* YAu2 (space group Imma, #74), neutral Y vacancy (VY), Y-rich: ML-DFT-r2SCAN formation energy 3.35 eV